Estimates for ideal, clean interfaces

| formula | functional | remark | result |
|---|---|---|---|
| F4̄3m GaAs(110)/P4/nmm PbBrF(001) interface | ML-estimated r2SCAN+rVV10 | - | work of separation (WoS) 0.2 J m-2 |
| Pb(001)–WSi₂(101) interface | ML-estimated r2SCAN+rVV10 | this method has passed no lab check, and failed one on pairs that react | interfacial cleavage energy 1.4 J m-2 |